Surrogate-model predictions

## α-Al2O3, N-on-O substitution adjacent to the Se_O substitutional defect
ML-predicted HSE06 results
remark: shallow levels aren't counted
+1/0 level, VBM-referenced: 2.74 eV

## monoclinic ZrO2 in P21/c, extra, interstitial F atom beside Ba in place of one Zr atom
estimated HSE06 results
remark: shallow levels aren't counted
transition level above valence band (0/-1): 0.97 eV

## HfO2 in Pca21, Be on Hf's site next to a vacancy of Hf
ML-HSE06 results
remark: shallow levels aren't counted
-1/-2 ionization level above the VBM: 1.74 eV

## c-Si, 1NN complex of the Se_Si substitutional defect with Sb on the Si sublattice
ML-HSE06 results
fixed-charge binding energy for Sb_Si(+1) + Se_Si(0) + e⁻ → Sb_Si–Se_Si(0): 0.78 eV

## wurtzite GaN in P63mc, V_Ga-N_i pair
estimated HSE06 results
remark: shallow levels aren't counted
E(0/-1) − E_VBM: 2.23 eV

## beta-Ga2O3, In on the Ga sublattice and P substituting for O side by side
ML-HSE06 results
remark: shallow levels aren't counted
location of ε(+3/+1) above the valence band edge: 1.79 eV